# ML estimates for materials that may not exist

ML-r2SCAN+rVV10 with HSE06 band edges run on Y(10-10) contact to 1L HfS2 (remark: this method failed a lab check) finished: ΦBn = 0.38 eV
ML-r2SCAN+rVV10 run on Cs2Mg(SCFe)4·2H2O [C2/c] finished: average electron effective mass = 8.5 m0
ML-HSE run on AlTaO4 (aluminium tantalate) [C2/m] finished: static dielectric constant = 11.4
ML-r2SCAN with HSE06 band edges run on film of RhSn on Si(001), with Se segregation (remark: this method failed a lab check) finished: ΦBn = 0.48 eV
ML-HSE06 on a learned potential's paths run on ZnGeN2 [Pna21], Zn migration by the vacancy mechanism, charge: 2, path: the easiest finished: diffusion energy barrier = 1.21 eV
ML-r²SCAN run on Zr6AsP3 [P2_1/m], neutral P vacancy (VP), under phosphorus-rich conditions finished: formation enthalpy = 4.10 eV
ML-HSE run on CaCoF6 [R-3] finished: predicted band-gap energy = 3.66 eV
ML-r²SCAN run on Be5MgFe4(CO2)2(CO3)12 [P-1] finished: rigidity modulus = 38.8 GPa
ML-r²SCAN run on Hf6Cd2CuO15 [P212121] finished: formation energy = -3.09 eV per atom
ML-r²SCAN run on MgMnO2 (01-18) surface [R-3m], from the bulk band edges finished: ionization potential = 3.85 eV
ML-HSE06+SOC run on interface of Ga0.4375In0.5625P with In0.25Al0.75As0.75Sb0.25 grown on In0.175Ga0.825As(001) (remark: this method failed a lab check) finished: valence band lineup (first layer measured from the second layer) = -0.53 eV
ML-HSE run on MgAu3O6 [C2/m] finished: formation energy = -0.47 eV per atom
ML-HSE run on BiZr4Te3 [Pmmn] finished: predicted band-gap energy = 0.00 eV
ML-r²SCAN run on Nd3Th4ScTi3N12 [P-6m2] finished: compression modulus = 176 GPa
ML-r2SCAN+rVV10 run on BiSnF5 [Pc] finished: compression modulus = 31.6 GPa
ML-r²SCAN run on amorphous Ge0.8Al0.2O1.9 (remark: a learned potential made the glass) finished: formation energy = -2.28 eV per atom
an ML model of a dielectric-dependent hybrid+SOC run on PbSnO3/KNbO3 on LaInO3(001) (remark: this method failed a lab check) finished: valence band lineup (first layer measured from the second layer) = 0.18 eV
ML-HSE run on Ca5TeO6 (001) surface [C2/m], from the bulk band edges finished: ionization potential = 3.86 eV
ML-HSE run on amorphous Ge0.84Sc0.16O1.92 (remark: a learned potential made the glass) finished: predicted band gap Eg including band-tail states = 4.73 eV
ML-DD-RSH-CAM run on CuZn2AlSe4 [I-42m], P on the Se site (PSe) (remark: further charges may be stable) finished: (0/-1) acceptor level above the valence band = 1.36 eV
ML-HSE run on Bi5Te2O12 [C2/m] finished: predicted band-gap energy = 0.05 eV
ML-r2SCAN with hybrid band edges run on amorphous Ge0.7Si0.3O2 on Ge (remark: a learned potential made the glass; this method failed a lab check) finished: electron barrier height = 2.18 eV
ML-r2SCAN+rVV10 with HSE06 band edges run on Bi(01-12) contact to 1L ZrS2 (remark: this method failed a lab check) finished: ΦBn = 0.29 eV
ML-r2SCAN on a learned potential's paths run on Pt7Pd5 [Pnna], Pt migration by the vacancy mechanism, path: the easiest finished: diffusion energy barrier = 1.31 eV
ML-HSE06+SOC run on In0.6875Ga0.3125As/Al0.0625Ga0.9375Sb on AlP0.75Sb0.25(001) (remark: this method failed a lab check) finished: conduction band lineup (second layer measured from the first layer) = 0.66 eV
ML-HSE run on Y3Sc5In2N10 [Cmmm] finished: predicted band-gap energy = 1.30 eV
ML-r²SCAN run on TbAg4Ge4P3 (21-30) surface [P31m] finished: surface energy per unit area = 0.71 J/m²
ML-r2SCAN+rVV10 with HSE06 band edges run on Cmcm CaSO4(100) on P212121 KAs(001) finished: valence band lineup (film measured from the substrate) = -5.89 eV
ML-r²SCAN run on La(OH)2Cl [Pnma] finished: static dielectric constant = 11.9
ML-r2SCAN+rVV10 run on Ho3PtAl [Cmcm] (remark: 4f levels left out) finished: predicted band-gap energy = 0.00 eV
ML-r²SCAN run on Li4FeN2 [P-1], (110) surface finished: ionization potential = 2.31 eV
ML-r²SCAN run on Sn (tin) [I4_1/amd], Pd as a dilute alloying solute finished: dissolution energy from the elemental solute = -0.49 eV